Estimates, from a fitted model

The ML-estimated thermal conductivity associated with Fe₁.₉₄Ca₀.₀₆SiO₄ is 2.5 W/(m K).